formula	symmetry	system	theory	remark	transition level ε(0/−) measured from the VBM [eV]
Au₂MgO₄	I4₁/amd, #141	Mgᵢ center	ML-r2SCAN with HSE06 band edges	further charges may be stable	2.54